Surrogate-model predictions

We ran estimated r²SCAN+rVV10 on La-terminated La2SiO5(010) (X1 oxyorthosilicate type) covered by Sr(001) (remark: this method failed a lab check: a work of adhesion's change between two substrates) and found that its reversible work per unit area to separate the interface into two free surfaces is 0.74 J/m^2.
When K(100) (Im-3m) grown on MnIr(112) (P4/mmm) is calculated with estimated r²SCAN+rVV10, the work per unit area to separate the interface into two free surfaces is 1.36 J/m^2.
We ran estimated r²SCAN+rVV10 on ReB2(11−20) (rhenium diboride type) covered by Sb(0001) (remark: this method has passed no lab check, and failed one on pairs that react) and found that its reversible work per unit area to separate the interface into two free surfaces is 1.91 J/m^2.
When Ga4GeO8(20-1) (C2/m) grown on InSb(111)A (F-43m) is calculated with estimated r²SCAN+rVV10, the work per unit area to separate the interface into two free surfaces is 0.63 J/m^2.
We ran estimated r²SCAN+rVV10 on Ta5Si3(110) (I4/mcm) grown on Nb2Se3(10-1) (P21/m) and found that its work per unit area to separate the interface into two free surfaces is 1.98 J/m^2.
When MoN(10-10) (P63mc) grown on IrGe(001) (Pnma) is calculated with estimated r²SCAN+rVV10, the work per unit area to separate the interface into two free surfaces is 2.74 J/m^2.
When Ac(111) (Fm-3m) grown on MgPd(111) (Pm-3m) is calculated with estimated r²SCAN+rVV10, the work per unit area to separate the interface into two free surfaces is 2.69 J/m^2.
We ran estimated r²SCAN+rVV10 on SrTiO3(110) (Pm-3m) grown on NaYS2(10-14) (R-3m) and found that its work per unit area to separate the interface into two free surfaces is 0.9 J/m^2.
We ran estimated r²SCAN+rVV10 on Ti(0001) on HfO2(001) (tetragonal zirconia structure) (remark: this method failed a lab check: a work of adhesion's change between two substrates) and found that its reversible work per unit area to separate the interface into two free surfaces is 3.07 J/m^2.
We ran estimated r²SCAN+rVV10 on I4/mcm Cr5B3(001) on Pm-3m TiTc(111) and found that its work per unit area to separate the interface into two free surfaces is 5.4 J/m^2.
When Ru5Si3(110) (Pbam) grown on CdZnTe2(100) (P-4m2) [zincblende (110)] is calculated with estimated r²SCAN+rVV10 (remark: this method failed a lab check: work of separation), the work per unit area to separate the interface into two free surfaces is 1.81 J/m^2.
We ran estimated r²SCAN+rVV10 on LaRu2(111) (Fd-3m) grown on YP(100) (Fm-3m) and found that its work per unit area to separate the interface into two free surfaces is 1.58 J/m^2.
We ran estimated r²SCAN+rVV10 on NaLuS2(10-14) (R-3m) grown on FeP2(101) (Pnnm) and found that its work per unit area to separate the interface into two free surfaces is 0.9 J/m^2.
When Ti3Se4(10-10) (P63/m) grown on Mo2C(010) (Pbcn) is calculated with estimated r²SCAN+rVV10, the work per unit area to separate the interface into two free surfaces is 2.45 J/m^2.
When PrAlO3(0001) (R-3c) grown on Sr2Ge(100) (Pnma) is calculated with estimated r²SCAN+rVV10, the work per unit area to separate the interface into two free surfaces is 1.14 J/m^2.
We ran estimated r²SCAN+rVV10 on Zr(0001) on Mo2C(110) (ζ-Fe2N structure) (remark: this method has passed no lab check, and failed one on pairs that react) and found that its reversible work per unit area to separate the interface into two free surfaces is 4.81 J/m^2.